Mo3(PO4)4 (P2_1/c, no. 14), (100)-oriented surface | ML-r2SCAN+U+rVV10 | E_vac − E_VBM: 6.7 eV